formula, theory, remark, energy of formation (E_form) [eV per atom]
"Ga–As–Te–Se glass (18 at.% Ga, 16 at.% As, 39 at.% Te and 27 at.% Se)", ML-r2SCAN+D3, a learned potential made the glass, -0.2
LaSiAlOx glass (La:Si:Al = 41:40:19), ML-DFT-r2SCAN, a learned potential made the glass, -3.3
"Y-Si-Sc-O-N glass (cation ratio Y:Si:Sc = 47:44:9, N/(N+O) = 0.32)", ML-DFT-r2SCAN, a learned potential made the glass, -2.8
amorphous Si61Al39 oxynitride with 36% N, ML-DFT-r2SCAN, a learned potential made the glass, -2.2
SiAlScTaOx glass (Si:Al:Sc:Ta = 67:19:8:6), ML-DFT-r2SCAN, a learned potential made the glass, -3.0
amorphous Si79Sr21 oxynitride with 17% N, ML-DFT-r2SCAN, a learned potential made the glass, -2.6
"Ga–Ge–Te–S glass (12 at.% Ga, 4 at.% Ge, 69 at.% Te and 15 at.% S)", ML-r2SCAN+D3, a learned potential made the glass, -0.1
"Sn–Ga–Te glass (24 at.% Sn, 5 at.% Ga and 71 at.% Te)", ML-r2SCAN+D3, a learned potential made the glass, -0.1